Surrogate-model predictions for real and hypothetical materials.

Crystal & Symmetry & Method & n at 589 nm \\
\hline
Ba2InF7 & P21/c & ML-r2SCAN shifted to the HSE06 gap & 1.53 \\
monoclinic Cu$_{2}$CaGeSe$_{2}$S$_{2}$ & C2, #5 & ML-r2SCAN shifted to the HSE06 gap & 2.99 \\